{"formula": "tetragonal BaPd2Zn3", "sg": "P4/mmm", "xc": "ML-GGA-PBEsol", "total magnetic moment per atom [μB/atom]": 0.00}
{"formula": "Ba8AuGa2", "sg": "C2/m", "xc": "ML-r²SCAN", "Im ε_inter at ħω = 1.25 eV": 23}